Estimates for ideal, clean interfaces

Calculations on CoGa3(111) with a Ti2AlN(0001) overlayer with ML-r²SCAN+rVV10 yield a work of separation (WoS) of 4.1 J/m2.
With ML-r²SCAN+rVV10, we obtain for Li(110) with a Cr3Si(100) overlayer a work of separation (WoS) of 2.21 J/m2.